Machine-learning estimates, not calculations

{"compound": "Si", "space_group": "Fd-3m", "system": "vanadium migration by the vacancy mechanism, diamond-cubic, on Si's site, paired with a vacancy of Si, charge +2", "method": "estimated r2SCAN", "migration barrier [eV]": 1.84}